Estimates for ideal, clean interfaces

orthorhombic Ag₃Sn(100) on orthorhombic LaAsTe(100) | ML-r2SCAN+rVV10 (remark: this method failed a lab check: work of separation) | work of separation 0.9 J/m²
trigonal Ta₂C(011̄1) on orthorhombic Ir₃Si₄(100) | ML-r2SCAN+rVV10 | work of separation 3.7 J/m²
hexagonal YSi₂(112̄0) on hexagonal Nb₃Se₄(101̄0) | ML-r2SCAN+rVV10 | work of separation 1.3 J/m²
tetragonal Nb₄O₅(100) on trigonal Co₂AlSi₂(112̄0) | ML-r2SCAN+rVV10 | work of separation 3.4 J/m²
tetragonal Si₃Ge(210) [diamond structure (310)] on tetragonal AgGaSe₂(110) | ML-r2SCAN+rVV10 | work of separation 1.5 J/m²
orthorhombic TlI(010) on tetragonal PbTiO₃(100) | ML-r2SCAN+rVV10 | work of separation 0.5 J/m²
P63/mmc InSe(0001) on Fm-3m NiO(100) | ML-r2SCAN+rVV10 | work of separation 0.6 J/m²
cubic ZrMo₂(100) on hexagonal Re(101̄1) | ML-r2SCAN+rVV10 | work of separation 5.4 J/m²
Fm-3m Al(100) on Pnma La2TiO5(100) | ML-r2SCAN+rVV10 (remark: this method failed a lab check: work of separation) | work of separation 1.4 J/m²
hexagonal PdTe(101̄0) on hexagonal V₂AlC(0001) | ML-r2SCAN+rVV10 | work of separation 3.3 J/m²
Rh(001) on a BaWO₄(101) substrate | ML-r2SCAN+rVV10 (remark: this method failed a lab check: a work of adhesion's change between two substrates) | work of separation 0.9 J/m²
cubic LiI(110) on rhombohedral KBiS₂(101̄4) | ML-r2SCAN+rVV10 | work of separation 0.3 J/m²
cubic KMgF₃(110) on cubic Ge(110) | ML-r2SCAN+rVV10 | work of separation 0.7 J/m²
cubic Ni(100) on cubic PtIn₂(110) | ML-r2SCAN+rVV10 | work of separation 3 J/m²
cubic LuS(100) on orthorhombic NaMgF₃(101) | ML-r2SCAN+rVV10 (remark: this method failed a lab check: work of separation) | work of separation 1.2 J/m²
trigonal Er₂O₂Se(0001) on cubic BAs(111)B | ML-r2SCAN+rVV10 | work of separation 1.5 J/m²
cubic LaNi₂(100) on cubic ScPt(110) | ML-r2SCAN+rVV10 | work of separation 2.5 J/m²
cubic Pb(111) on orthorhombic Pd₇Se₄(110) | ML-r2SCAN+rVV10 | work of separation 1.9 J/m²
cubic ThN(100) on orthorhombic Pt₂Ge₃(100) | ML-r2SCAN+rVV10 | work of separation 2.7 J/m²
Pb(001) on a BaO(110) substrate | ML-r2SCAN+rVV10 (remark: this method failed a lab check: a work of adhesion's change between two substrates) | work of separation 0.8 J/m²
tetragonal Zr₃Te(110) on cubic Cu₃VSe₄(110) | ML-r2SCAN+rVV10 (remark: this method failed a lab check: work of separation) | work of separation 2.8 J/m²
Pm-3m TiTc(100) on Fm-3m Pt(100) | ML-r2SCAN+rVV10 | work of separation 5.5 J/m²
hexagonal La(0001) on hexagonal Ti₂GaC(0001) | ML-r2SCAN+rVV10 | work of separation 2.8 J/m²
hexagonal LaCu₂(0001) on tetragonal RbAlF₄(001) | ML-r2SCAN+rVV10 (remark: this method failed a lab check: work of separation) | work of separation 0.2 J/m²